# Estimates from a network trained on simulations for possibly hypothetical materials (not simulated directly)

ML-r²SCAN run on FO₆RbTe₃ (No. 145) finished: high-frequency dielectric constant = 3.70